Surrogate-model predictions

Crystal & Method & Remark & Ideal work of separation [J m⁻²] \\
\hline
RuAl(110)/NiGe(111) & ML-estimated r²SCAN+rVV10 & this method has passed no lab check, and failed one on pairs that react & 3.7 \\
Re(0001) on Mo-ended Mo3Si(110) (A15 structure) & ML-estimated r²SCAN+rVV10 & this method has passed no lab check, and failed one on pairs that react & 5.07 \\
orthorhombic CaTiO$_{3}$(100)/cubic SrTiO$_{3}$(110) interface & ML-estimated r²SCAN+rVV10 & - & 2.76 \\
cubic Fe(100)/orthorhombic HfTe$_{5}$(010) interface & ML-estimated r²SCAN+rVV10 & - & 1.31 \\
tetragonal WSi$_{2}$(101)/hcp Os(10$\bar{1}$1) interface & ML-estimated r²SCAN+rVV10 & - & 5.31 \\
palmierite-type Ba$_{3}$P$_{2}$O$_{8}$(0001)/hexagonal AgCoO$_{2}$(0001) interface & ML-estimated r²SCAN+rVV10 & - & 1.1 \\
P63/mmc PtSb(10-10) on Fm-3m ThO2(110) & ML-estimated r²SCAN+rVV10 & this method failed a lab check: work of separation & 0.97 \\
CsCl-type YbPd(111)/tetragonal LaOF(100) interface & ML-estimated r²SCAN+rVV10 & this method failed a lab check: work of separation & 1.56 \\
fcc Pd(110)/tetragonal TiSb$_{2}$(112) interface & ML-estimated r²SCAN+rVV10 & - & 3.45 \\
tetragonal CuAl$_{2}$(110)/hexagonal Zr$_{5}$Al$_{3}$C(0001) interface & ML-estimated r²SCAN+rVV10 & - & 3.76 \\
L12 HfIr$_{3}$(111)/cubic YPt$_{3}$(111) interface & ML-estimated r²SCAN+rVV10 & - & 4.96 \\
cubic RbCl(110)/SiC(110) (F$\bar{4}$3m) interface & ML-estimated r²SCAN+rVV10 & - & 0.63 \\
rock-salt HoS(100)/orthorhombic Ru$_{5}$Si$_{3}$(100) interface & ML-estimated r²SCAN+rVV10 & - & 2.43 \\
Ce(111)/Zr-terminated SrZrO$_{3}$(010) & ML-estimated r²SCAN+rVV10 & this method failed a lab check: a work of adhesion's change between two substrates & 1.67 \\
rhombohedral Y$_{2}$C(0001)/cubic ZrO$_{2}$(111) interface & ML-estimated r²SCAN+rVV10 & this method failed a lab check: work of separation & 2.21 \\
Pmmn RuB2(110) on Fm-3m Yb(100) & ML-estimated r²SCAN+rVV10 & - & 2.85 \\
cubic NbO(100)/orthorhombic PtGeSe(010) interface & ML-estimated r²SCAN+rVV10 & this method failed a lab check: work of separation & 2.58 \\
cubic Ta$_{3}$Al$_{2}$C(100)/hcp Os(0001) interface & ML-estimated r²SCAN+rVV10 & - & 4.89 \\
fcc Ni(100)/hexagonal Ti$_{3}$Se$_{4}$(11$\bar{2}$0) interface & ML-estimated r²SCAN+rVV10 & - & 2.1 \\
hexagonal Hf(0001)/tetragonal NaMgAs(101) interface & ML-estimated r²SCAN+rVV10 & this method failed a lab check: work of separation & 1.29 \\
P-6m2 MoC(10-10) on P21/c ZrO2(111) & ML-estimated r²SCAN+rVV10 & this method failed a lab check: work of separation & 1.07 \\
P-3m1 SnS2(0001) on R-3m RbHoSe2(0001) & ML-estimated r²SCAN+rVV10 & - & 0.3 \\
orthorhombic Nb$_{3}$B$_{4}$(001)/cubic Ba$_{3}$SnO(111) interface & ML-estimated r²SCAN+rVV10 & - & 1.92 \\
Cmcm TaB(010) on R-3m Ti5Al2C3(0001) & ML-estimated r²SCAN+rVV10 & - & 5.4 \\
orthorhombic RuB$_{2}$(110)/orthorhombic MoO$_{3}$(100) interface & ML-estimated r²SCAN+rVV10 & this method failed a lab check: work of separation & 1.84 \\
Rh(111) on WB(112) (α-MoB structure) & ML-estimated r²SCAN+rVV10 & this method has passed no lab check, and failed one on pairs that react & 4.76 \\
Cmc21 MoP2(010) on Cmcm BaCu4S3(010) & ML-estimated r²SCAN+rVV10 & this method failed a lab check: work of separation & 0.57 \\
cubic Fe(111)/hexagonal Cd(0001) interface & ML-estimated r²SCAN+rVV10 & - & 2.07 \\
hexagonal Cd(10$\bar{1}$1)/tetragonal Sn(101) interface & ML-estimated r²SCAN+rVV10 & - & 1.09 \\
trigonal Co$_{2}$AlSi$_{2}$(01$\bar{1}$1)/cubic Pd$_{3}$Sn(111) interface & ML-estimated r²SCAN+rVV10 & - & 2.74 \\
bcc Nb(100)/fcc Rh(111) interface & ML-estimated r²SCAN+rVV10 & - & 5.3 \\
Zn(0001)/O-terminated PdCoO$_{2}$(0001) & ML-estimated r²SCAN+rVV10 & this method has passed no lab check, and failed one on pairs that react & 2.86 \\